Approximate values: calculated results with some random noise added.

We report the approximate r2SCAN+rVV10 with HSE06 band edges CBM of ZnSiO₃ relative to RuSi for C2/c ZnSiO3(110) on P213 RuSi(100) as 1.24 eV.
The E(0/−1) - E_VBM for a N-on-O substitution neighboring a Ta-on-Hf substitution (N_O–Ta_Hf) in HfZrO₄ (HZO) (Pc, an ordered alloy), according to approximate r²SCAN, is about 3.65 eV.
[approximate r2SCAN with HSE06 band edges] The EF − Ev at the interface for Sc3Si5 on Si(111), with segregated P (remark: this method failed its lab check) is 1.11 eV.
Turning to interfacial B occupying Ga or In lattice sites in the In₀.₅Ga₀.₅P/GaAs(001) heterostructure (1.56×10¹⁴ per cm²), the approximate HSE change in band lineup (In₀.₅Ga₀.₅P minus GaAs) amounts to 0.0 eV.
Within approximate r²SCAN, the single-vacancy formation energy for diffusion of the Ti_Ru-V_Ru complex in hcp ruthenium (P6₃/mmc) comes to about 2.91 eV.
The approximate HSE number for the pairing energy (energy cost of separating the pair) for neutral pair from neutral constituents of an Al-on-Ga substitution neighboring a P-on-N substitution (Al_Ga–P_N) in wurtzite gallium nitride (P6₃mc) is about 0.14 eV.
Our approximate r2SCAN+rVV10 with HSE06 band edges estimate of the VBM of ZnGa₂O₄ relative to Zn₃P₂ for ZnGa₂O₄ (100) grown on Zn₃P₂ (001) is -3.35 eV.
Here the ΔG_seg at grain boundaries for Mg in hcp Co at 800 K is given by approximate r²SCAN as about -0.2 eV.
We consider F_i at the Si₀.₅Ge₀.₅/Si(001) heterointerface (1.69×10¹⁴ per cm²) (remark: the alloy is an ordered stand-in), for which the approximate r²SCAN E(impurity in Si₀.₅Ge₀.₅) − E(impurity in Si) is -0.16 eV.
For the CBM of BaHf₀.₇₅Ti₀.₂₅O₃ relative to Sr₀.₅Pb₀.₅SnO₃ for Sr0.5Pb0.5SnO3/BaHf0.75Ti0.25O3 on La0.5Bi0.5ScO3(001) (remark: this method failed a lab check: barrier for electrons), the approximate dielectric-dependent hybrid + spin-orbit coupling value is 1.1 eV.
The approximate r²SCAN prediction for the metastable E(+2/+1) - E_VBM of antisite Si on the N sublattice neighboring antisite Si on the N sublattice (Si_N–Si_N) in beta-silicon nitride is about 0.17 eV.
For substitutional Al on Si site 1 of plane 2, with 4 Si nearest neighbors, in sample 1 of an amorphous Mo₀.₃₃Si₀.₆₇ contact to Si, we find the approximate r2SCAN (VASP, relaxed, force limit: 0.01) change in electron barrier height (ΔΦB,n) to be 0.29 eV.
Q: What is the approximate r²SCAN pairing energy (energy cost of separating the pair) for Zn_Si⁰ + Cuᵢ⁺¹ ⇌ (Zn_Si-Cuᵢ)⁺¹ for Zn on a lattice site neighboring a Cu interstitial (Zn_Si–Cuᵢ) in silicon-I? A: 0.52 eV.
If you need the VBM of Cu₂WS₄ relative to Bi₂Te₂S for the Bi₂Te₂S/Cu₂WS₄ vdW heterojunction (remark: this method failed a lab check: barrier for holes), approximate r2SCAN+rVV10 with HSE06 band edges gives -0.4 eV.
In the case of a Ca-on-Zr substitution neighboring a Cl-on-O substitution (Ca_Zr–Cl_O) in monoclinic zirconium dioxide (remark: the host may rearrange around Ca_Zr(0)), the pairing energy (energy cost of separating the pair) for neutral pair from neutral constituents from approximate HSE is about 4.1 eV.
If approximate HSE06 + spin-orbit coupling is used for Al0.5Ga0.5N/In0.25Al0.375Ga0.375N on GaN(0001) (remark: this method failed a lab check: barrier for holes), the resulting VBM of Al₀.₅Ga₀.₅N relative to In₀.₂₅Al₀.₃₇₅Ga₀.₃₇₅N is about -0.1 eV.
We consider Snᵢ migration in monoclinic zirconium dioxide (P2₁/c, q=0), for which the approximate r²SCAN ΔEm ([1 0 1] direction) is 1.76 eV.
Within the approximate PBE0 approximation, the E(+1/0) - E_VBM for Be on Al's site next to Ti on Al's site in wurtzite AlN (P63mc) takes the value 0.56 eV.
